MoWN12O28 (space group #20) by ML-DFT (r2SCAN) => ΔEf -0.44 eV atom⁻¹
Ca2MnV2O8 (space group Fdd2) by ML-r2SCAN+rVV10 => ΔEf -2.87 eV atom⁻¹
Hf3Ni4Si4 (space group #71) by ML-DFT (r2SCAN) => ΔEf -0.86 eV atom⁻¹
BaAlSnHgPt2 (space group Amm2) by ML-DFT (r2SCAN) => ΔEf -0.76 eV atom⁻¹
Rb2TlAlSb2 (space group #186) by ML-r2SCAN+rVV10 => ΔEf -0.42 eV atom⁻¹
Hf2Ni5 (space group #139) by ML-DFT (r2SCAN) => ΔEf -0.41 eV atom⁻¹
RbBeInCl6 (space group #163) by ML-r2SCAN+rVV10 => ΔEf -1.73 eV atom⁻¹
RbAsSe6 (space group #31) by ML-r2SCAN+rVV10 => ΔEf -0.34 eV atom⁻¹
CaSc2Sb2 (space group #166) by ML-r2SCAN+rVV10 => ΔEf -0.96 eV atom⁻¹
AsO(SO4)·6H2O (space group #2) by ML-r2SCAN+U+rVV10 => ΔEf -1.17 eV atom⁻¹
Zr12AlRu3 (space group #8) by ML-DFT (r2SCAN) => ΔEf -0.28 eV atom⁻¹
In2Al4AsP5 (space group Cm) by ML-r2SCAN+rVV10 => ΔEf -0.58 eV atom⁻¹